Estimates, from a fitted model

For each compound: ML-estimated C_44 [GPa]; ML-estimated mean atomic volume [Å³ per atom]; ML-estimated bulk modulus [GPa]; ML-estimated indentation hardness [GPa]
Y₂Se₃ [R3̄m], 26, 28.3, 46.5, 2.64
Ta₀.₉Mo₀.₁C₀.₉₉, 210, 10.96, 344, 23.1
B₃.₂Ge₀.₈, 120, 9.89, 160, 23.8
LiXe₃F₇, 8.0, 18.30, 15.7, 1.37
WCu₃Ti₃, 67, 14.47, 150, 4.77
Zr0.82V0.18, 31, 21.5, 90, 2.35
Pt₂Ti, 120, 15.21, 218, 4.21
Sn₀.₉₆Pd₀.₀₄, 19, 26.9, 53, 1.09
BiHgCs₄Cl₉, 6.0, 34.6, 17.1, 0.64
TlPd, 34, 19.85, 92, 1.91
PtBr₂, 8, 27.1, 18.6, 0.95
Co₃TaB₃, 160, 9.20, 291, 21.0
Mg₀.₈₇Mo₀.₁₃, 31, 21.4, 51, 2.17
Ni₅GeP₂, 73, 11.69, 182, 6.2
Gd2TlSBrCl4, 15, 27.1, 35.0, 1.09
PbMg₀.₅Nb₀.₅O₃, 72, 12.95, 115, 6.0
Ca₃NiO₉Ta₂, 90, 11.84, 161, 9.0
YSbHg, 35, 26.0, 61, 2.26
MgMnO2, 110, 10.18, 159, 6.1
Bi0.8As0.2, 16, 32.3, 37.0, 0.323
Cu₀.₇₇₆Te₂Pt₀.₁₉₄, 27, 25.1, 51, 1.90
Ba4Au2O7, 34, 17.71, 86, 4.78
Fe₂Cd₅Ta₄O₁₈, 60, 12.09, 167, 7.2
GeO, 43, 15.04, 39.6, 3.52
Ge₂Re [P6₃/mmc], 120, 15.14, 182, 8.3
Fe₂.₉₂₅Sr₀.₀₂₄₃Ca₀.₀₅₆₇Mg₀.₀₆₉Al₁.₉Ge₃O₁₂, 90, 10.11, 180, 12.5
Mo₃Ge₇, 140, 15.54, 163, 7.2
Au₃Tl, 22, 18.72, 102, 1.07
VAlO4, 62, 11.49, 120, 10.5
TiNi3Sn3F22, 43, 13.17, 24.8, 3.16
ZnIn₁.₉₅Al₀.₀₅S₄, 23, 22.4, 60, 2.82
BaTe0.5S0.5, 18, 37.4, 38.3, 1.61